The numbers that follow are not calculations or measurements: all are machine-learned estimates of what the specified method would give. Some random noise has been added.

The surrogate r2SCAN value of the segregation energy (final minus initial energy as the dopant leaves the semiconductor interior for the best interface site) for Mg on the Si sublattice at the junction of Pb and Si(001) (remark: an idealized interface) is about -2.4 eV.
For a single S interstitial at the interface between Hf2Pd and Si(001) (remark: an idealized interface), surrogate r2SCAN gives the best-site segregation energy as -3.7 eV.
If you need the work of adhesion (energy per area to part the interface into relaxed surfaces, leaving the impurity where the energy is lower) for Li(110) on ZnO(10-10) (wurtzite structure) with 3.0e14 atoms/cm² of C trapped beneath the film (remark: not checked against measurements), surrogate r2SCAN gives 1.9 J/m2.
What does surrogate HSE06 give for the binding energy of the Cd_In substitutional defect directly beside Zr at an interstitial site in bixbyite In2O3 (remark: all defects neutral)? 4.13 eV.
This section concerns vanadium occupying one Ge site as a nearest neighbour of a single Cu interstitial in SiGe, ordered as zinc blende (the real alloy is random), whose binding energy (separated minus paired, all defects neutral) in surrogate HSE06 is 2.0 eV.
The surrogate r2SCAN number for the interfacial work of separation of Ag(111) on N-ended Ta2N(11-21) (ε-Fe2N structure) with H at 0.80 monolayer coverage where the two meet (remark: not checked against measurements) is about 0.9 J/m2.
According to surrogate HSE06, the binding energy (separated minus paired, all defects neutral) for a defect pair in diamond with Au at a site normally held by C next to an extra Ni atom between lattice sites equals about 5.33 eV.
Based on surrogate r2SCAN, the segregation energy (best interface site versus semiconductor bulk, negative values favour pile-up) for one Zn atom in place of a host Ge atom at the interface that Ge(110) forms with Nb3Ge (remark: an idealized interface) is estimated at about -0.89 eV.
Result for La at a site normally held by Ge and substitutional S on the Ge site on neighbouring sites in SiGe (F-43m) (remark: all defects neutral), surrogate HSE06 level, pair binding energy: about 1.88 eV.
For a system consisting of substitutional Be on the Si site adjacent to substitutional Co in Si, the surrogate HSE06 association energy (energy released on pairing, with all species neutral) is 0.69 eV.
When an overlayer of Au(001) on SiO2(101) (α-cristobalite structure) with a sheet density of 2.4e14 C atoms per cm² at the buried interface (remark: not checked against measurements) is treated with surrogate r2SCAN, the relaxed interfacial work of separation is about 0.1 J/m².
The interstitial detachment energy (cost of moving the added interstitial far from the cluster, all species neutral) that surrogate HSE06 assigns to one Ni atom in an interstitial position trapped by the Zn2V complex in Si (Fd-3m) is 2.22 eV.
